# ML estimates for real and hypothetical materials (not simulated directly)

When I-43d Bi4Ge3O12(100) on Pnna SiSbSe(001) is calculated with ML-r2SCAN+rVV10 with HSE06 band edges, the valence offset (film less substrate) is -1.91 eV.
When a F4̄3m CuI(110)/P2₁/c TaON(111̄) stack is calculated with ML-r2SCAN+rVV10 with HSE06 band edges, the valence offset (film less substrate) is 1.97 eV.
When a Pnma GeSe(100)/C2/m As₂Te₃(100) stack is calculated with ML-r2SCAN+rVV10 with HSE06 band edges, the valence offset (film less substrate) is 0.08 eV.
When a R3̄c AlF₃(011̄2)/Fm3̄m SrTe(100) stack is calculated with ML-r2SCAN+rVV10 with HSE06 band edges, the valence offset (film less substrate) is -7.02 eV.
When a P6₃/mmc MoTe₂(0001)/I4/m Ga₂Te₅(101) stack is calculated with ML-r2SCAN+rVV10 with HSE06 band edges, the valence offset (film less substrate) is 0.25 eV.
We ran ML-r2SCAN+rVV10 with HSE06 band edges on a P4/nmm Ba₂OTe(001)/Fd3̄m C(100) stack and found that its valence offset (film less substrate) is 0.48 eV.
We ran ML-r2SCAN+rVV10 with HSE06 band edges on a Fm3̄m CdO(100)/Fm3̄m GeTe(100) stack and found that its valence offset (film less substrate) is -2.04 eV.
When a Fm3̄m BaO(100)/P4/nmm SrHCl(001) stack is calculated with ML-r2SCAN+rVV10 with HSE06 band edges, the valence offset (film less substrate) is 3.03 eV.
When a R3̄m NiCl₂(0001)/P3̄m1 La₂O₂S(011̄1) stack is calculated with ML-r2SCAN+rVV10 with HSE06 band edges, the valence offset (film less substrate) is -2.34 eV.
When Pnma Sr2Si(100) on 4H SiC(10-10) is calculated with ML-r2SCAN+rVV10 with HSE06 band edges, the valence offset (film less substrate) is 1.15 eV.
When a R3̄m LiRhO₂(0001)/Pnma MoO₃(100) stack is calculated with ML-r2SCAN+rVV10 with HSE06 band edges, the valence offset (film less substrate) is 1.88 eV.
When a P3̄m1 Pr₂O₂Se(011̄1)/R3̄m AgInO₂(011̄2) stack is calculated with ML-r2SCAN+rVV10 with HSE06 band edges (remark: 4f levels left out), the valence offset (film less substrate) is 0.73 eV.
We ran ML-r2SCAN+rVV10 with HSE06 band edges on a Pna2₁ ZnCl₂(110)/F4̄3m InP(110) stack and found that its valence offset (film less substrate) is -2.61 eV.
We ran ML-r2SCAN+rVV10 with HSE06 band edges on a F4̄3m GaAs(110)/Cm InGa₃N₄(010) [wurtzite (11-20)] stack and found that its valence offset (film less substrate) is 1.21 eV.
When a Fddd Ag₂SO₄(001)/F4̄3m GaAs(110) stack is calculated with ML-r2SCAN+rVV10 with HSE06 band edges, the valence offset (film less substrate) is -2.02 eV.
We ran ML-r2SCAN+rVV10 with HSE06 band edges on an I222 Ag₂BaSnSe₄(001)/Fd3̄m C(100) stack and found that its valence offset (film less substrate) is 1.38 eV.
When a R3̄ MnTiO₃(011̄2)/Pna2₁ LiB₃O₅(100) stack is calculated with ML-r2SCAN+rVV10 with HSE06 band edges, the valence offset (film less substrate) is 2.68 eV.
When an I4̄ Cu₂ZnGeTe₄(001)/P4̄m2 InGaSb₂(100) [zincblende (110)] stack is calculated with ML-r2SCAN+rVV10 with HSE06 band edges, the valence offset (film less substrate) is -0.23 eV.
We ran ML-r2SCAN+rVV10 with HSE06 band edges on an I4/mmm Ba₂ZnN₂(001)/I4₁/amd Mg₂NF(001) stack and found that its valence offset (film less substrate) is 0.93 eV.
When a F4̄3m CdS(110)/F4̄3m AlSb(110) stack is calculated with ML-r2SCAN+rVV10 with HSE06 band edges, the valence offset (film less substrate) is -1.68 eV.
We ran ML-r2SCAN+rVV10 with HSE06 band edges on a P6₃/mmc BN(0001)/P4/nmm CaHBr(001) stack and found that its valence offset (film less substrate) is 0.58 eV.
When Pca21 ZrO2(100) on Fm-3m CaO(100) is calculated with ML-r2SCAN+rVV10 with HSE06 band edges, the valence offset (film less substrate) is -0.90 eV.
We ran ML-r2SCAN+rVV10 with HSE06 band edges on a Fm3̄m BaO(100)/Pnma YF₃(111) stack and found that its valence offset (film less substrate) is 5.13 eV.
When a P3̄m1 La₂O₂S(011̄1)/R3̄c Al₂O₃(0001) stack is calculated with ML-r2SCAN+rVV10 with HSE06 band edges, the valence offset (film less substrate) is 1.36 eV.
When a P3̄m1 MgBr₂(0001)/P6₃/mmc InSe(0001) stack is calculated with ML-r2SCAN+rVV10 with HSE06 band edges, the valence offset (film less substrate) is -2.27 eV.
We ran ML-r2SCAN+rVV10 with HSE06 band edges on a Cmcm MgTi₂O₅(001)/R3m InSe(0001) stack, coincidence cell 2 and found that its valence offset (film less substrate) is -1.11 eV.
When P-4m2 HgCdTe2(100) [zincblende (110)] on P4mm BaTiO3(110) is calculated with ML-r2SCAN+rVV10 with HSE06 band edges, the valence offset (film less substrate) is 2.41 eV.
When a Fm3̄m NaF(100)/Pm3̄m SrZrO₃(100) stack is calculated with ML-r2SCAN+rVV10 with HSE06 band edges, the valence offset (film less substrate) is -3.23 eV.
We ran ML-r2SCAN+rVV10 with HSE06 band edges on a F4̄3m LiAlSi(100)/P6₃/mmc Na₃P(0001) stack and found that its valence offset (film less substrate) is 1.08 eV.
We ran ML-r2SCAN+rVV10 with HSE06 band edges on a F4̄3m BeS(110)/I4/mmm BaO₂(110) stack, coincidence cell 3 and found that its valence offset (film less substrate) is -0.82 eV.
We ran ML-r2SCAN+rVV10 with HSE06 band edges on a P6₃mc ZnO(112̄0)/P6₃/mmc MoTe₂(0001) stack and found that its valence offset (film less substrate) is -1.36 eV.
When a F4̄3m AlSb(110)/P6₃/mmc WS₂(0001) stack is calculated with ML-r2SCAN+rVV10 with HSE06 band edges, the valence offset (film less substrate) is 0.36 eV.